Estimates for ideal, clean interfaces

F-43m TiPtSn(110) on Fm-3m Cs2GeF6(111) was studied in estimated r²SCAN+rVV10, where its interfacial work of separation equals 0.46 J/m^2.
hexagonal Pt2Si3(0001) on a hexagonal Sr(0001) substrate was studied in estimated r²SCAN+rVV10, where its interfacial work of separation equals 2.34 J/m^2.
orthorhombic Pb3O4(100) on an orthorhombic MgGeN2(100) substrate was studied in estimated r²SCAN+rVV10, where its interfacial work of separation equals 1.62 J/m^2.
Within estimated r²SCAN+rVV10, P63/mmc Cr2AlC(10-10) on P-62m SrAs(10-10) (remark: this method failed a lab check: work of separation) is found to have an interfacial work of separation of 1.35 J/m^2.
hexagonal LaCu2(10-11) on a hexagonal Mg(10-10) substrate was studied in estimated r²SCAN+rVV10, where its interfacial work of separation equals 1.8 J/m^2.
monoclinic TaSb2(10-1) on a body-centered tetragonal In(101) substrate was studied in estimated r²SCAN+rVV10, where its interfacial work of separation equals 0.92 J/m^2.
cubic PbTe(110) on a cubic NaCl(100) substrate was studied in estimated r²SCAN+rVV10, where its interfacial work of separation equals 0.28 J/m^2.
Within estimated r²SCAN+rVV10, α-Al(100) on a rock-salt PaN(100) substrate is found to have an interfacial work of separation of 1.96 J/m^2.
Within estimated r²SCAN+rVV10, the Re(0001)–Ca-terminated CaTiO3(010) interface (remark: this method failed a lab check: a work of adhesion's change between two substrates) is found to have an interfacial work of separation of 1.19 J/m^2.
bcc Na(100) on a cubic PtP2(100) substrate was studied in estimated r²SCAN+rVV10 (remark: this method failed a lab check: work of separation), where its interfacial work of separation equals 1.55 J/m^2.
Within estimated r²SCAN+rVV10, orthorhombic Co2Si(100) on a fcc Cu(100) substrate is found to have an interfacial work of separation of 3.74 J/m^2.
antifluorite Rh2P(110) on a L12 VIr3(110) substrate was studied in estimated r²SCAN+rVV10, where its interfacial work of separation equals 4.63 J/m^2.
Within estimated r²SCAN+rVV10, cubic NdB6(111) on a cubic LaS(100) substrate is found to have an interfacial work of separation of 1.19 J/m^2.
Within estimated r²SCAN+rVV10, orthorhombic PbO(100) on a TiO2(110) (P4_2/mnm) substrate is found to have an interfacial work of separation of 0.39 J/m^2.
Within estimated r²SCAN+rVV10, the Sr(111)–rock salt-type TaN(110) interface (remark: this method has passed no lab check, and failed one on pairs that react) is found to have an interfacial work of separation of 2.54 J/m^2.
Within estimated r²SCAN+rVV10, bcc Li(100) on a hexagonal MnTe(10-10) substrate (remark: this method failed a lab check: work of separation) is found to have an interfacial work of separation of 1.36 J/m^2.
tetragonal CuGaSe2(110) on a rhombohedral BiAlO3(11-20) substrate was studied in estimated r²SCAN+rVV10, where its interfacial work of separation equals 1.19 J/m^2.
Within estimated r²SCAN+rVV10, the Sr(001)–SrO(001) interface (remark: this method failed a lab check: a work of adhesion's change between two substrates) is found to have an interfacial work of separation of 0.56 J/m^2.
P63/mmc Ta2AlC(0001) on R-3m KPrTe2(10-14) was studied in estimated r²SCAN+rVV10 (remark: this method failed a lab check: work of separation), where its interfacial work of separation equals 1.48 J/m^2.
Within estimated r²SCAN+rVV10, TiSi2(001) (Cmcm) on a hexagonal Re(10-10) substrate is found to have an interfacial work of separation of 4.66 J/m^2.
γ-Sr2GeSe4(100) on an orthorhombic LiC(011) substrate was studied in estimated r²SCAN+rVV10, where its interfacial work of separation equals 0.41 J/m^2.
rhombohedral GeTe(11-20) on a trigonal MgI2(0001) substrate was studied in estimated r²SCAN+rVV10, where its interfacial work of separation equals 0.18 J/m^2.
Within estimated r²SCAN+rVV10, α-Al(100) on a hexagonal NiAs(10-10) substrate is found to have an interfacial work of separation of 1.62 J/m^2.
the Pb(111)–LiYF4(101) interface was studied in estimated r²SCAN+rVV10 (remark: this method failed a lab check: a work of adhesion's change between two substrates), where its interfacial work of separation equals 0.29 J/m^2.
Within estimated r²SCAN+rVV10, cubic La(100) on a tetragonal Sr2TiO4(001) substrate (remark: this method failed a lab check: work of separation) is found to have an interfacial work of separation of 1.61 J/m^2.
Within estimated r²SCAN+rVV10, Pm-3m ThRh3(100) on Pm-3m RuAl(110) is found to have an interfacial work of separation of 4.58 J/m^2.
Within estimated r²SCAN+rVV10, cubic YIr2(111) on a tetragonal TmOI(001) substrate (remark: this method failed a lab check: work of separation) is found to have an interfacial work of separation of 1 J/m^2.
Within estimated r²SCAN+rVV10, TiSi2(010) (Cmcm) on an orthorhombic Ta3S2(010) substrate is found to have an interfacial work of separation of 1.27 J/m^2.
Within estimated r²SCAN+rVV10, Pbca HfO2(001) on C2/c LuNbO4(110) is found to have an interfacial work of separation of 1.44 J/m^2.
Within estimated r²SCAN+rVV10, the Ca(001)–V2O5(001) interface (remark: this method failed a lab check: a work of adhesion's change between two substrates) is found to have an interfacial work of separation of 3.42 J/m^2.
Within estimated r²SCAN+rVV10, cubic Co2MnSi(110) on a tetragonal SmSF(001) substrate (remark: this method failed a lab check: work of separation) is found to have an interfacial work of separation of 1.43 J/m^2.
tetragonal Ni3P(100) on an orthorhombic FeAl3Si2(001) substrate was studied in estimated r²SCAN+rVV10, where its interfacial work of separation equals 3.87 J/m^2.